Estimates for ideal, clean interfaces

Crystal & Theory & W$_{sep}$ [J m-2] \\
\hline
Im-3m W(100) on P63/mmc Mg(10-11) & estimated r²SCAN+rVV10 & 3.3 \\
I4/mmm Pt2Si(100) on P4/nmm ZrS(001) & estimated r²SCAN+rVV10 & 1.3 \\